# Learned estimates of DFT results for real and hypothetical materials (not simulated directly)

Calculations on NaYTiO4 [P-1, No. 2] with ML-DD-RSH-CAM with spin-orbit coupling yield a predicted band gap of 7.35 eV.
Calculations on monolayer SnSe2 on In(001) with ML-r2SCAN+rVV10 yield a unrelaxed work of separation of 1.26 J/m².
With ML-r2SCAN, we obtain for the Tl3Ir/a-ZrO2 interface (remark: a learned potential made the glass; this method failed a lab check) an effective work function of 3.92 eV.
Calculations on C4H11AuTiIN2 [P-1] with ML-r2SCAN+rVV10 yield a mean electron mass of 12.4 electron masses.
Calculations on non-crystalline Se76In17Ge7 with ML-r2SCAN with HSE06's shift (remark: a learned potential made the glass; this method failed a lab check) yield a predicted Tauc gap of 1.38 eV.
With ML-r2SCAN with HSE06 band edges, we obtain for a Cl-for-O substitution (Cl(O)) in Mg5ZnO6 [C2/m, No. 12] (defect formation energy minimized over growth conditions) (remark: further charges may be stable) a formation energy with Fermi level in mid gap of 2.98 eV.
Calculations on the (101) facet of CsSrBr3 [Pnma, No. 62] with ML-r2SCAN+rVV10 yield an ionization potential of 6.35 eV.
With ML-HSE06 + spin-orbit coupling, we obtain for an In0.125Ga0.875Sb/Al0.9375Ga0.0625As0.1875Sb0.8125 heterostructure, pseudomorphic on In0.125Al0.875Sb(001) (remark: this method failed a lab check) an electron barrier from the first layer into the second of 0.49 eV.
Calculations on Ca2InTaO6 [C2/m] with ML-r2SCAN (remark: without LO-TO splitting) yield a top optical phonon of 803 cm⁻¹.
With ML-r2SCAN+rVV10, we obtain for Ra12Sr3Te2SeS12 [P21/c, No. 14] a shear modulus of 23.6 GPa.
Calculations on MgAl2Te3S [P1] with ML-r2SCAN+rVV10 yield a hole mass of 1.01 m_e.
With ML-HSE06, we obtain for the (100) facet of Na2HfSe3 [P21/m, No. 11] (from the bulk band edges) an ionization potential of 4.06 eV.
Calculations on Sr3Cr2HfO9 [C2, No. 5] with ML-r2SCAN+U and HSE06 yield an electronic permittivity of 5.27.
Calculations on Ag3PSe4(010) covered by SrPd2(111) with ML-r2SCAN+rVV10 (remark: this method failed a lab check) yield a work of separation of 1.81 J/m².
With ML-r2SCAN, we obtain for LaZn4In7Sn [P4/mmm, No. 123] a plasma frequency of 5.51 eV.
With ML-r2SCAN+D3, we obtain for amorphous As27Ge26Si7Te33Sb7 (remark: a learned potential made the glass) a predicted gap without tail states of 1.08 eV.
Calculations on BiOs on amorphous Al2O3 with ML-r2SCAN (remark: a learned potential made the glass; this method failed a lab check) yield an effective work function of 4.18 eV.
With ML-r2SCAN+rVV10, we obtain for amorphous Si51Al24Ba16Ca9 oxynitride with 18% N (remark: a learned potential made the glass) a formation energy of -2.80 eV/atom.
Calculations on Nb on Mo's site in Sr3MoO6 [R-3] with an ML model of the study of a defect (r2SCAN, against HSE06's band edges, with one trapped carrier's self-interaction removed) (remark: further charges may be stable) yield a defect's formation energy in mid-gap, under the growth that favours it of 0.84 eV.
Calculations on Ge hopping between interstitial positions in NaGaGe [P4/nmm, No. 129] (path: the easiest) with ML-r2SCAN on a learned potential's paths yield a migration barrier of 0.43 eV.
With ML-r2SCAN+rVV10 with HSE06 band edges, we obtain for the TiAl(101)/SrF2(111) interface an electron barrier of 2.41 eV.
Calculations on AgAu5Zn6 [Cmmm] with ML-r2SCAN yield a predicted band gap of 0.00 eV.
Calculations on SrZrN2(10-14) covered by Ti5Si4(101) with ML-r2SCAN+rVV10 (remark: this method failed a lab check) yield a work of separation of 1.96 J/m².
Calculations on HgGaAlGeN4 [P222, No. 16] with ML-r2SCAN yield a bulk modulus of 181 GPa.